# A fitted model's guesses for known or invented materials

tetragonal Rb$_{2}$PbP$_{4}$O$_{12}$ (I-4); ML-HSE; estimated E$_{g}$: 6.40 eV
NaPN2 (I-42d); ML-r²SCAN; static relative permittivity: 8.8
Pnma Sb2S3(100) on Cc Cu2GeSe3(010); ML-r²SCAN+rVV10 with HSE06 band edges; valence band offset (Sb$_{2}$S$_{3}$ relative to Cu$_{2}$GeSe$_{3}$): -1.10 eV
hexagonal Ca$_{2}$MgZn$_{8}$ (P6$_{3}$/mmc), (11-24) face; ML-r²SCAN; γ$_{surf}$: 0.97 J m⁻²
rhombohedral KHoS$_{2}$(0001)/cubic GaSb(110) interface; ML-r²SCAN+rVV10 with HSE06 band edges (remark: 4f levels left out); valence band offset (KHoS$_{2}$ relative to GaSb): 0.24 eV
In9Si2Bi (P4/mmm); ML-r²SCAN; estimated E$_{g}$: 0.00 eV
triclinic CaLaCoWO$_{6}$ (P1); ML-HSE; ε$_{inf}$: 4.83
rhombohedral MoSbS (R-3m); ML-r²SCAN+rVV10; shear modulus G: 34.0 GPa
tetragonal In$_{3}$Rh$_{4}$Ge$_{13}$ (P4/nmm); ML-r²SCAN; B$_{0}$: 101 GPa
Y in Ir at 800 K; ML-r²SCAN; grain boundary segregation free energy: -1.45 eV
tetragonal CaCo$_{2}$Ga$_{2}$B (P4/mmm); ML-r²SCAN; B$_{0}$: 114 GPa
tetragonal BaCaAu$_{5}$Si$_{2}$ (P4/mmm); ML-r²SCAN, from the Fermi surface; mean plasma energy ħω_p: 4.77 eV
orthorhombic In$_{5}$SnSb$_{3}$Te (C222$_{1}$), (101) face; ML-r²SCAN+rVV10; γ$_{surf}$: 0.54 J m⁻²
fcc Pd, Sc as a dilute alloying solute; ML-r²SCAN; enthalpy of solution from the pure element: -3.69 eV
monolayer PbI$_{2}$ supported on Pb(100); ML-r²SCAN+rVV10 with HSE06 band edges (remark: this method failed a lab check); n-type Schottky barrier: -0.24 eV
orthorhombic Ti$_{7}$Nb$_{2}$AlCr$_{6}$Te$_{4}$ (Immm), (001) face; ML-r²SCAN; electron work function: 3.64 eV
a-Al$_{2}$O$_{3}$–ScCo interface, with 4.5 O/nm² at the interface; ML-r²SCAN (remark: a learned potential made the glass; this method failed a lab check); metal gate effective work function: 3.56 eV
bilayer Al2TeSe2; ML-r²SCAN+rVV10 (remark: this method failed a lab check); ideal work of separation: 0.243 J m⁻²
non-crystalline Fe-Ta-B (17 at.% Ta and 10 at.% B, balance Fe); ML-r²SCAN (remark: a learned potential made the glass); formation energy: 0.09 eV/atom
YAg2BiS4 (P2/m); ML-HSE06+D3; estimated E$_{g}$: 1.35 eV
monoclinic K$_{4}$CuIn$_{5}$Se$_{10}$ (C2); ML-r²SCAN+rVV10; ΔE$_{f}$: -0.94 eV/atom
orthorhombic MgVO$_{4}$ (Cmcm); ML-r²SCAN; ΔE$_{f}$: -2.43 eV/atom
LaScO3/PbZr0.75Hf0.25O3 on CaZrO3(001); an ML model of a dielectric-dependent hybrid+SOC (remark: this method failed a lab check); conduction band offset (PbZr$_{0.75}$Hf$_{0.25}$O$_{3}$ relative to LaScO$_{3}$): -2.34 eV
SiO$_{2}$/HfO$_{2}$ (amorphous, dipole layer: Sm oxide, cation dose: 3.6×10¹⁴/cm²); ML-r²SCAN (remark: a learned potential made the glass; this method failed a lab check; the HfO2 is largely crystalline); ΔV$_{T}$: -0.492 V